# Surrogate-model predictions for real and hypothetical materials

We ran ML-r²SCAN+rVV10 on BiYS$_3$ (Cmc2$_1$) and found that its electron band mass is 0.8 m_e. We ran ML-r2SCAN meta-GGA on BaAl$_2$H$_8$ (Pbcn) and found that its electron band mass is 0.7 m_e. When Zn3PtO5 (Pca21) is calculated with ML-r2SCAN meta-GGA, the electron band mass is 0.7 m_e. We ran ML-r²SCAN+rVV10 on Sc$_4$Ge$_2$Se$_3$S$_7$ (C2) and found that its electron band mass is 0.9 m_e. When Ga$_2$In$_2$MnSb$_2$Te$_{10}$ (R3) is calculated with ML-r²SCAN+rVV10, the electron band mass is 0.4 m_e. When NbBr4Cl (C2/c) is calculated with ML-r²SCAN+rVV10, the electron band mass is 3 m_e. When V$_3$ZnO$_6$ (Pm) is calculated with ML-r²SCAN+U, the electron band mass is 5 m_e. We ran ML-r2SCAN meta-GGA on KTiON (Pmmn) and found that its electron band mass is 0.9 m_e. We ran ML-r2SCAN meta-GGA on Na$_2$LiSb$_2$AuS$_5$ (P-1) and found that its electron band mass is 0.5 m_e. When As$_2$Br$_4$F$_6$ (P4/n) is calculated with ML-r²SCAN+rVV10, the electron band mass is 0.9 m_e. When WCs$_2$SCl$_5$ (I4mm) is calculated with ML-r²SCAN+U+rVV10, the electron band mass is 3 m_e. When W$_3$Sc$_2$HfCaO$_{15}$ (P6$_3$mc) is calculated with ML-r2SCAN meta-GGA, the electron band mass is 3 m_e. We ran ML-r2SCAN meta-GGA on KNb4O9(AsO4) (Cmcm) and found that its electron band mass is 1.0 m_e. When ZnAg$_2$F$_4$ (Pbam) is calculated with ML-r2SCAN meta-GGA, the electron band mass is 0.5 m_e. We ran ML-r2SCAN meta-GGA on MgSrCaN$_2$ (I4mm) and found that its electron band mass is 0.3 m_e. We ran ML-r²SCAN+rVV10 on C$_{16}$K$_{18}$N$_2$O (P-1) and found that its electron band mass is 1.5 m_e. When CaCuAcTe2S (Cmcm) is calculated with ML-r2SCAN meta-GGA, the electron band mass is 0.5 m_e. We ran ML-r²SCAN+rVV10 on B$_{10}$H$_{18}$Br$_4$O$_6$ (P-1) and found that its electron band mass is 3 m_e. When P$_{28}$H$_{16}$Rh$_2$F$_8$N$_2$O$_{10}$ (P-1) is calculated with ML-r²SCAN+rVV10, the electron band mass is 5 m_e. We ran ML-r²SCAN, without spin-orbit coupling, over all directions on Rh$_2$CaO$_4$ (Fd-3m) and found that its electron band mass is 1.0 m_e. We ran ML-r2SCAN meta-GGA on SrAg$_2$SiSe$_4$ (I-42m) and found that its electron band mass is 0.19 m_e. We ran ML-r²SCAN+rVV10 on PdRbCsSe$_2$ (P3m1) and found that its electron band mass is 0.8 m_e. We ran ML-r2SCAN meta-GGA on CsMnRhF6 (I41/amd) and found that its electron band mass is 4 m_e. We ran ML-r²SCAN+rVV10 on C$_{14}$H$_{12}$ClNO (Pc) and found that its electron band mass is 6 m_e.